an ML model of a dielectric-dependent hybrid+SOC predicts that the PbTi₀.₇₅Zr₀.₂₅O₃/Ca₀.₅Pb₀.₅Sn₀.₇₅Ge₀.₂₅O₃ heterojunction on a (001) SrTiO₃ substrate (remark: this method failed a lab check) has a CBO (Ca₀.₅Pb₀.₅Sn₀.₇₅Ge₀.₂₅O₃ relative to PbZr₀.₂₅Ti₀.₇₅O₃) of 0.46 eV.

an ML model of a dielectric-dependent hybrid+SOC predicts that the PbSnO₃/KNbO₃ heterojunction on a (001) CaZrO₃ substrate (remark: this method failed a lab check) has a CBO (KNbO₃ relative to PbSnO₃) of -0.63 eV.

an ML model of a dielectric-dependent hybrid+SOC predicts that the NaTaO₃/SrHfO₃ heterojunction on a (001) PrScO₃ substrate (remark: this method failed a lab check) has a CBO (SrHfO₃ relative to NaTaO₃) of 2.00 eV.

an ML model of a dielectric-dependent hybrid+SOC gives the LaLu₀.₅Al₀.₅O₃/LaY₀.₂₅Al₀.₇₅O₃ heterojunction on a (001) KNbO₃ substrate (remark: this method failed a lab check) a CBO (LaAl₀.₇₅Y₀.₂₅O₃ relative to LaAl₀.₅Lu₀.₅O₃) of -0.48 eV.

an ML model of a dielectric-dependent hybrid+SOC predicts that the β-Ga₁.₂₅Al₀.₇₅O₃/β-Ga₁.₇₅In₀.₂₅O₃ heterojunction on a (2̄01) β-Ga₂O₃ substrate (remark: this method failed a lab check) has a CBO (β-In₀.₂₅Ga₁.₇₅O₃ relative to β-Al₀.₇₅Ga₁.₂₅O₃) of -0.62 eV.

an ML model of a dielectric-dependent hybrid+SOC gives the AgNbO₃/LaGaO₃ heterojunction on a (001) SrTiO₃ substrate (remark: this method failed a lab check) a CBO (LaGaO₃ relative to AgNbO₃) of 2.60 eV.

an ML model of a dielectric-dependent hybrid+SOC gives the PbSnO₃/KNbO₃ heterojunction on a (001) SrTiO₃ substrate (remark: this method failed a lab check) a CBO (KNbO₃ relative to PbSnO₃) of -0.81 eV.

an ML model of a dielectric-dependent hybrid+SOC predicts that β-AlIn0.5Ga0.5O3/β-Al0.5In0.25Ga1.25O3 on β-AlGaO3(010) (remark: this method failed a lab check) has a CBO (β-Al₀.₅In₀.₂₅Ga₁.₂₅O₃ relative to β-AlIn₀.₅Ga₀.₅O₃) of 0.26 eV.